Estimated by a model fitted to DFT

ML-estimated r2SCAN+rVV10 run on face-centered cubic Pb(111) deposited on cubic CdSe(110) (remark: this method failed a lab check: work of separation) finished: ideal work of separation = 0.5 J/m^2
ML-estimated r2SCAN+rVV10 run on hexagonal Tc(101̄1) deposited on tetragonal CoPt(101) finished: ideal work of separation = 4.78 J/m^2
ML-estimated r2SCAN+rVV10 run on Cu(001)/V-ended V₃Si(001) (A15 type) stack (remark: this method has passed no lab check, and failed one on pairs that react) finished: ideal work of separation = 3.73 J/m^2
ML-estimated r2SCAN+rVV10 run on rhombohedral RbDyS₂(101̄1) deposited on orthorhombic SrCaSi(101) finished: ideal work of separation = 0.97 J/m^2
ML-estimated r2SCAN+rVV10 run on P4/mmm K2PtCl4(100) on P63mc PbI2(0001) [4H polytype] finished: ideal work of separation = 0.15 J/m^2
ML-estimated r2SCAN+rVV10 run on P63/mmc Ru(0001) on I4/mmm HfH2(112) finished: ideal work of separation = 3.57 J/m^2
ML-estimated r2SCAN+rVV10 run on cubic V₃Si(100) deposited on trigonal SnSe₂(0001) (remark: this method failed a lab check: work of separation) finished: ideal work of separation = 3.25 J/m^2
ML-estimated r2SCAN+rVV10 run on trigonal Ti₃O(101̄0) deposited on L12 VRh₃(110) finished: ideal work of separation = 5.15 J/m^2
ML-estimated r2SCAN+rVV10 run on P4/mmm FePt(001) on Pnma BeAl2O4(100) (remark: this method failed a lab check: work of separation) finished: ideal work of separation = 2.18 J/m^2
ML-estimated r2SCAN+rVV10 run on orthorhombic Zr₃AlN(001) deposited on cubic MgAg(100) finished: ideal work of separation = 2.57 J/m^2
ML-estimated r2SCAN+rVV10 run on hexagonal Dy(0001) deposited on rhombohedral B₁₃C₂(0001) finished: ideal work of separation = 4.2 J/m^2
ML-estimated r2SCAN+rVV10 run on cubic ZrMo₂(100) deposited on hexagonal Tc(101̄1) finished: ideal work of separation = 5.32 J/m^2